ML-DFT (r2SCAN) predicts that Ra₂ScPO₆ in Fm3̄m has a ⟨ωph⟩ of 350 cm^-1.
ML-r2SCAN+U predicts that LiMnVO₄ in Pnma has a ⟨ωph⟩ of 370 cm^-1.
ML-DFT (r2SCAN) predicts that AgZn₂InS₄ in Pmn2₁ has a ⟨ωph⟩ of 191 cm^-1.
ML-r2SCAN+rVV10 predicts that Ag₁₃Te in Cmcm has a ⟨ωph⟩ of 97 cm^-1.
ML-DFT (r2SCAN) predicts that BaLaSbTeO₈ in Ima2 has a ⟨ωph⟩ of 348 cm^-1.
ML-DFT (r2SCAN) gives langasite-type SNGS a ⟨ωph⟩ of 396 cm^-1.
ML-DFT (r2SCAN) predicts that Ti2Ni2AlSb in I-42d has a ⟨ωph⟩ of 225 cm^-1.
ML-r2SCAN+U gives Ba₇Cr(GaO₃)₆ in P1̄ a ⟨ωph⟩ of 300 cm^-1.
ML-DFT (r2SCAN) gives SrY2As2 in P4/mmm a ⟨ωph⟩ of 127 cm^-1.
ML-DFT (r2SCAN) gives Rb₂Ag₂TiSe₄ in C222 a ⟨ωph⟩ of 123 cm^-1.
ML-DFT (r2SCAN) gives ScGa₇Fe₈O₂₄ in Pc a ⟨ωph⟩ of 372 cm^-1.
ML-DFT (r2SCAN) gives copper manganese tin selenide in P3₂21 a ⟨ωph⟩ of 137 cm^-1.